Estimates for ideal, clean interfaces

Pt(111) [Fm-3m]/SrCaGe(001) [Pnma] stack | ML-predicted r2SCAN+rVV10 (remark: this method failed a lab check: work of separation) | separation work 2.9 J/m2